Estimates for ideal, clean interfaces

crystal & method & remark & W_sep [J/m2] \\
\hline
Fddd BaAu2P4(001) on Pnma YF3(010) & estimated r2SCAN+rVV10 & - & 0.29 \\
I41md NbP(103) on Fd-3m YNi2(100) & estimated r2SCAN+rVV10 & - & 3.28 \\
NiAl(110) [Pm-3m]/Cu2S(100) [P43212] & estimated r2SCAN+rVV10 & this method failed a lab check: work of separation & 1.11 \\
Nb2GaC(0001) [P63/mmc]/YSi(001) [Cmcm] & estimated r2SCAN+rVV10 & - & 3.11 \\
TaN(10-11) [P-62m]/YTaO4(001) [P2/c] & estimated r2SCAN+rVV10 & this method failed a lab check: work of separation & 1.91 \\
Fd-3m Si(100) on I-4 ZnAl2Se4(100) & estimated r2SCAN+rVV10 & - & 1.15 \\
interface between Bi(0001) and InTaO4(010) (wolframite type) & estimated r2SCAN+rVV10 & this method failed a lab check: a work of adhesion's change between two substrates & 0.49 \\
Sc4C3(110) [I-43d]/LaAlO3(110) [Pm-3m] & estimated r2SCAN+rVV10 & - & 1.76 \\
interface between Ni(111) and Mg-ended KMgF3(001) (cubic perovskite type) & estimated r2SCAN+rVV10 & this method failed a lab check: a work of adhesion's change between two substrates & 0.59 \\
PtP2(110) [Pa-3]/Gd3BiO3(100) [C2/m] & estimated r2SCAN+rVV10 & - & 1.61 \\
Fm-3m ThN(100) on Imm2 Cu2SnTe3(121) & estimated r2SCAN+rVV10 & - & 1.61 \\
LiGa(111) [Fd-3m]/PtGe2(110) [Pnnm] & estimated r2SCAN+rVV10 & - & 1.47 \\
interface between Zn(0001) and Sr-ended SrHfO3(101) (orthorhombic perovskite type) & estimated r2SCAN+rVV10 & this method failed a lab check: a work of adhesion's change between two substrates & 0.91 \\
ScAl3(100) [Pm-3m]/NbRu(110) [P4/mmm] & estimated r2SCAN+rVV10 & - & 4.01 \\
MgCN2(01-12) [R-3m]/Ba2ZrS4(001) [I4/mmm] & estimated r2SCAN+rVV10 & - & 0.75 \\
Ir4Si5(10-1) [P21/m]/Nb2B3(010) [Cmcm] & estimated r2SCAN+rVV10 & - & 3.81 \\
Sr4P2O(110) [I4/mmm]/Bi2O2Se(112) [I4/mmm] & estimated r2SCAN+rVV10 & - & 1.09 \\
PtSe2(0001) [P-3m1]/HfC(100) [Fm-3m] & estimated r2SCAN+rVV10 & - & 0.88 \\
Bi(0001) [R-3m]/NaTmS2(10-14) [R-3m] & estimated r2SCAN+rVV10 & this method failed a lab check: work of separation & 0.36 \\
Pm-3m ZrIr3(111) on Pm-3m ZrRu(111) & estimated r2SCAN+rVV10 & - & 4.47 \\
HgPo(110) [Fm-3m]/Au(110) [Fm-3m] & estimated r2SCAN+rVV10 & - & 1.64 \\
interface between Ga(010) and Ta-ended Ta2N(0001) (ε-Fe2N type) & estimated r2SCAN+rVV10 & this method has passed no lab check, and failed one on pairs that react & 3.73 \\
Pnma Cr3C(010) on Fd-3m YRh2(111) & estimated r2SCAN+rVV10 & - & 4.3 \\
Ti2AlN(0001) [P63/mmc]/KH(110) [Fm-3m] & estimated r2SCAN+rVV10 & this method failed a lab check: work of separation & 1.34 \\